ML-DFT-r2SCAN predicts that Ti6Mo5Ge [Immm] has an estimated E$_g$ of 0.0 eV.

ML-DFT-r2SCAN predicts that amorphous hafnium lanthanum oxynitride (La/(Hf+La) = 0.26, N/(N+O) = 0.49) (remark: a learned potential made the glass) has a dielectric constant κ (static) of 25.